Learned estimates of DFT results for materials that may not exist (not first-principles results).

At the ML-r2SCAN+rVV10 level, amorphous SnO2–SiO2–Ga2O3–ZrO2 (60.2 mol% SnO2, 19.4 mol% SiO2, 7.5 mol% Ga2O3, 12.9 mol% ZrO2) (remark: a learned potential made the glass) shows a per-atom formation energy of -2.2 eV atom⁻¹.
According to ML-r2SCAN+rVV10, a-HfSiTaON (27.9 at.% Hf, 8.8 at.% Si, 1.5 at.% Ta, 30.9 at.% O and 30.9 at.% N) (remark: a learned potential made the glass) has a per-atom formation energy of -2.5 eV atom⁻¹.